Surrogate-model predictions

At the ML-predicted HSE06 level, a nearest-neighbor pair of tin at a strontium site and germanium at a strontium site in tetragonal SrTiO3 (remark: shallow levels aren't counted) shows a transition level above valence band (0/-2) of 3.31 eV. At the ML-DFT-HSE06 level, vanadium at an interstitial site neighboring a germanium atom occupying a tin lattice site in tetragonal SnO shows an Eb (positive if bound) for (Ge_Sn–vanadium_i)^{+2} formed from Ge_Sn^{0} + vanadium_i^{+2} of 0.27 eV. At the surrogate HSE06 level, substitutional tin on the silicon sublattice paired with interstitial manganese in silicon (remark: shallow levels aren't counted) shows a +2/+1 level, VBM-referenced of 0.34 eV. According to ML-r2SCAN, interstitial Hf with charge +4 in ZrO2 (tetragonal) has a migration barrier of 2.68 eV. At the ML-HSE06 level, S replacing a N atom paired with a missing Ga atom in α-GaN shows an energy lowering upon pairing, S_N(+1) + v_Ga(0) → S_N–v_Ga(+1) of 1.83 eV. According to ML-estimated HSE06, the H_Ge-F_i pair in diamond-cubic Ge has a complex binding energy with E_F at mid-gap of 0.73 eV. According to ML-HSE06, a complex of an Al_Y substitution and substitutional Ta on the Y sublattice in bixbyite Y2O3 has an energy lowering upon pairing, Al_Y(-1) + Ta_Y(-1) → Al_Y–Ta_Y(-2) of 0.44 eV. At the ML-predicted HSE06 level, the nearest-neighbour pair of Si on the Ge sublattice and K substituting for Ge in hexagonal GeO2 shows a fixed-charge binding energy (q = +2) of 0.79 eV. At the surrogate HSE06 level, a complex of the Fe-on-Hf substitution and the C_i defect at nearest-neighbour separation in baddeleyite-type HfO2 shows a defect-pair binding energy for Fe_Hf(-2) + C_i(0) → Fe_Hf–C_i(-2) of 1.2 eV. At the ML-predicted r2SCAN level, vacancy-assisted Ru on C sites (with V_C) with charge +1 in C (Fd-3m) (diamond-cubic) shows a hopping barrier for long-range diffusion of 8.31 eV. According to surrogate r2SCAN, Mn on Al moving with a neighbouring V_Al [+1] in Al2O3 (θ-phase) has a migration energy of 3 eV. At the estimated HSE06 level, the Mo_In-Sb_In pair in zinc-blende InP (F-43m) (remark: shallow levels aren't counted) shows an energy of the +1/0 transition above the valence band top of 1.25 eV. At the estimated HSE06 level, interstitial H next to an extra, interstitial Li atom in zinc-blende ZnS (F-43m) (remark: shallow levels aren't counted) shows a E(+2/0) − E_VBM of 1.53 eV. According to surrogate HSE06, the Mg_Ga-Te_O complex in beta-Ga2O3 (C2/m) (remark: shallow levels aren't counted) has a E(+3/+1) − E_VBM of 1.37 eV. At the ML-estimated HSE06 level, a nearest-neighbor pair of a Cl_i interstitial and substitutional rhenium on the carbon sublattice in 3C-SiC shows an energy lowering upon pairing, Re_C(+3) + Cl_i(+1) → Re_C–Cl_i(+4) of -0.74 eV. According to ML-HSE06, Fe occupying one Ga site paired with a single As vacancy at nearest-neighbour distance in zinc-blende GaAs (F-43m) has a E_B (neutral) of 1.39 eV. At the ML-predicted HSE06 level, an extra Mn atom between lattice sites and Te substituting for O on neighbouring sites in c-In2O3 shows a reaction energy gain for Te_O(0) + Mn_i(+2) → Te_O–Mn_i(+2) of 0.23 eV. According to ML-HSE06, substitutional As on the Ge sublattice paired with interstitial Ni in SiGe, ordered as zinc blende (the real alloy is random) has an energy gain upon As_Ge(+1) + Ni_i(0) → As_Ge–Ni_i(+1) of 0.03 eV. According to ML-predicted HSE06, As on N's site next to a vacancy of N in sinoite (Si2N2O) (remark: shallow levels aren't counted) has a ε(0/-1) referenced to the valence band edge of 3.36 eV. At the estimated HSE06 level, the nearest-neighbour pair of the C_N substitutional defect and one Sn atom in place of a host Si atom in beta-Si3N4 (P63/m) shows a charge-neutral pair binding energy of 0.16 eV. According to ML-predicted HSE06, N on the F site paired with an extra, interstitial F atom in fluorite CaF2 has an energy gain upon N_F(-1) + F_i(-1) → N_F–F_i(-2) of -0.18 eV. According to ML-predicted r2SCAN, interstitial Ru atoms in the +3 charge state in InGaAs2 (P-4m2) (ordered zinc-blende) has an energy barrier for diffusion (excluding formation) of 1.09 eV. At the estimated HSE06 level, one O atom in an interstitial position as a nearest neighbour of one Hf atom in place of a host Zn atom in InGaZnO4 (P2/m) (an ordered alloy) shows a binding energy of the complex formed via Hf_Zn(+2) + O_i(0) → Hf_Zn–O_i(+2) of 0.29 eV. According to ML-estimated HSE06, Be on Cd's site next to Nb on Cd's site in zinc-blende CdTe has a E_B (neutral) of 0.02 eV.